{"compound": "PbBi16Ni7O48", "space_group": "C2/m", "method": "ML-r2SCAN+U", "incompressibility [GPa]": 149}
{"compound": "YHfNi2In4", "space_group": "Amm2", "method": "ML-r2SCAN", "incompressibility [GPa]": 104}
{"compound": "Sr2Al2TeOsO12", "space_group": "P312", "method": "ML-r2SCAN", "incompressibility [GPa]": 115}
{"compound": "Ba2BiSb2", "space_group": "P4/mbm", "method": "ML-r2SCAN+rVV10", "incompressibility [GPa]": 36.4}
{"compound": "In9B", "space_group": "P6_3/mmc", "method": "ML-r2SCAN", "incompressibility [GPa]": 41.5}
{"compound": "Ta4Nb5W2", "space_group": "P-1", "method": "ML-r2SCAN", "incompressibility [GPa]": 204}
{"compound": "LiTm2TePS", "space_group": "P212121", "method": "ML-r2SCAN", "incompressibility [GPa]": 60}
{"compound": "La9B3C6I5", "space_group": "Pmmn", "method": "ML-PBEsol", "incompressibility [GPa]": 51.7}